Crystal, Space group, System, Theory, Remark, Result
orthorhombic Ca2Rh3Si3, "Immm, no. 71", (001) face, ML-r²SCAN, -, DFT-r2SCAN adsorption energy of atomic fluorine -2.6 eV
Bi(0001) on MgF2(110), -, -, ML-r2SCAN+rVV10 with HSE06 band edges, -, Ec − EF at the interface 2.6 eV
rhombohedral MnFe2CoSiSn, "R-3m, no. 166", -, ML-GGA-PBEsol, -, electron-phonon resistivity at 300 K 36 micro-ohm cm
orthorhombic KCa4(BO3)3, "Ama2, no. 40", "Be_B center, optimal growth conditions for forming the defect", ML-r2SCAN with HSE06 band edges, further charges may be stable, E_form (EF at midgap) -0.4 eV